Predictions of a model fitted to DFT for possibly hypothetical materials (not first-principles results):

| Compound | Symmetry | System | Theory | E_f [eV] |
|---|---|---|---|---|
| HfGe₂ | I4₁/amd | neutral vacancy on the Ge sublattice (V(Ge)), Ge-rich chemical potentials | ML-r²SCAN | 0.7 |
| MgNb₂N₃ | P6₃/mcm | neutral vacancy on the N sublattice (V(N)), N-rich chemical potentials | ML-r²SCAN | 3.5 |
| La₂NiTiO₆ | P2₁/c | neutral vacancy on the La sublattice (V(La)), La-rich chemical potentials | ML-r²SCAN+U | 12.1 |
| Mg₄Al | C2/m | neutral vacancy on the Al sublattice (V(Al)), Al-rich chemical potentials | ML-r²SCAN | 0.8 |
| CsH₅P₂O₆ | C2/c | neutral vacancy on the O sublattice (V(O)), O-rich chemical potentials | ML-r²SCAN+U | 3.8 |
| MgIn₁₆N₁₆ | P3m1 | neutral vacancy on the N sublattice (V(N)), N-rich chemical potentials | ML-r²SCAN | -0.1 |
| GdMoO₄F | P2₁/c | neutral vacancy on the Mo sublattice (V(Mo)), Mo-rich chemical potentials | ML-r²SCAN | 12.2 |
| La₂YPt₂ | P4/mbm | neutral vacancy on the La sublattice (V(La)), La-rich chemical potentials | ML-r²SCAN | 2.4 |
| Pd₃TiO₈ | Pm | neutral vacancy on the O sublattice (V(O)), O-rich chemical potentials | ML-r²SCAN | 1.2 |
| SrTa₂O₆ | P3̄1m | neutral vacancy on the O sublattice (V(O)), O-rich chemical potentials | ML-r²SCAN | 6.5 |
| L10 VPt | - | neutral vacancy on the vanadium sublattice (v(V)), V-rich chemical potentials | ML-r²SCAN | 2.6 |
| Li₂In₂Te₃S | C2 | neutral vacancy on the Li sublattice (V(Li)), Li-rich chemical potentials | ML-r²SCAN+rVV10 | 2.9 |
| Sc₄SnCSb | Cmcm | neutral vacancy on the Sb sublattice (V(Sb)), Sb-rich chemical potentials | ML-r²SCAN | 4.1 |
| Sr₆AmO₈ | Fm3̄m | neutral vacancy on the O sublattice (V(O)), O-rich chemical potentials | ML-r²SCAN | 5.5 |
| HfCoAs | Pnma | neutral vacancy on the Hf sublattice (V(Hf)), Hf-rich chemical potentials | ML-r²SCAN+rVV10 | 2.9 |
| Be₅Te₄Se | I4̄m2 | neutral vacancy on the Be sublattice (V(Be)), Be-rich chemical potentials | ML-r²SCAN | 2.5 |
| ZrSi₂O₆ | C2/c | neutral vacancy on the O sublattice (V(O)), O-rich chemical potentials | ML-r²SCAN | 5.8 |
| Hf₂TiAgN | P4/mmm | neutral vacancy on the N sublattice (V(N)), N-rich chemical potentials | ML-r²SCAN | 4.6 |
| La₄Au₆MnS₁₀ | P1̄ | neutral vacancy on the La sublattice (V(La)), La-rich chemical potentials | ML-r²SCAN | 8.3 |
| In₁₂NiBi₃As | P2₁/c | neutral vacancy on the Bi sublattice (V(Bi)), Bi-rich chemical potentials | ML-r²SCAN | 0.7 |
| RbTe2Cl5 | I4/mcm | neutral Rb vacancy, Rb-rich | ML-r²SCAN+rVV10 | 5.2 |
| KAsTe₂ | C2 | neutral vacancy on the Te sublattice (V(Te)), Te-rich chemical potentials | ML-r²SCAN+rVV10 | 0.9 |
| Nb₂Bi₂O | I4/mmm | neutral vacancy on the O sublattice (V(O)), O-rich chemical potentials | ML-r²SCAN | 5.1 |
| Ba₂Mg₅Ta₂MoO₁₅ | Fm3̄m | neutral vacancy on the Mo sublattice (V(Mo)), Mo-rich chemical potentials | ML-r²SCAN | 15.1 |